# Values estimated by a neural network (not simulated directly)

formula; space group; functional; predicted band gap [eV]
Ba2GePbSe4; P2/m; ML-HSE06; 1.91